Surrogate-model predictions for real and hypothetical materials (not simulated directly)

According to ML-r2SCAN meta-GGA, Ti3Ni4Ga2 (space group No. 164) has an elastic constant C11 of 269 GPa.
According to ML-r2SCAN meta-GGA, V2Y (space group No. 12) has a μ_0M_s of 0.009 T.